ML-r2SCAN meta-GGA gives Fr<sub>4</sub>TlF<sub>5</sub> (space group I4) a shear modulus G of 8.0 GPa.

ML-r2SCAN meta-GGA predicts that V<sub>6</sub>Ge<sub>2</sub>C (space group I4/mmm) has a shear modulus G of 94 GPa.

ML-r2SCAN+rVV10 gives Cs2S3 (space group Cmc21) a shear modulus G of 7.5 GPa.

ML-GGA-PBEsol gives Ag<sub>2</sub>IrGa (space group F-43m) a shear modulus G of 31.6 GPa.

ML-r2SCAN meta-GGA predicts that CuZn<sub>4</sub>S<sub>5</sub> (space group P-6m2) has a shear modulus G of 29.2 GPa.

ML-r2SCAN meta-GGA predicts that TmTa<sub>5</sub>B<sub>12</sub> (space group Pmmm) has a shear modulus G of 226 GPa.

ML-r2SCAN meta-GGA gives Cu<sub>5</sub>Ga (space group R32) a shear modulus G of 47.8 GPa.

ML-r2SCAN+rVV10 gives Mg<sub>2</sub>SiSe<sub>4</sub> (space group Pm) a shear modulus G of 18.9 GPa.

ML-r2SCAN meta-GGA predicts that LiSnSb (space group Pnma) has a shear modulus G of 13.2 GPa.

ML-r2SCAN+rVV10 gives Sr<sub>3</sub>Tc<sub>2</sub>Sb<sub>3</sub>MoIr (space group R3m) a shear modulus G of 34.8 GPa.

ML-r2SCAN+rVV10 gives Rh<sub>4</sub>GeSbAs<sub>2</sub> (space group Pm) a shear modulus G of 72 GPa.

ML-r2SCAN+U gives Cs<sub>2</sub>K<sub>2</sub>Cu<sub>6</sub>O<sub>5</sub> (space group Amm2) a shear modulus G of 9.3 GPa.

ML-r2SCAN+rVV10 predicts that Hg<sub>4</sub>ZnTe<sub>5</sub> (space group I-4m2) has a shear modulus G of 14.6 GPa.

ML-r2SCAN meta-GGA predicts that La<sub>8</sub>SrAu<sub>4</sub> (space group C2/m) has a shear modulus G of 11.5 GPa.

ML-r2SCAN meta-GGA predicts that Ra<sub>2</sub>PaTiO<sub>6</sub> (space group Fm-3m) has a shear modulus G of 72 GPa.

ML-r2SCAN+U predicts that MgTi<sub>2</sub>O<sub>5</sub> (space group Cmcm) has a shear modulus G of 74 GPa.